These calculated values have been blurred a little, so none is exact

Task: estimate the approximate HSE06 result for the Sr_Hf substitutional defect directly beside La occupying one Hf site in HfO2 [Pca21].
Answer: association energy for La_Hf(-1) + Sr_Hf(0) → La_Hf–Sr_Hf(-1) 0.14 eV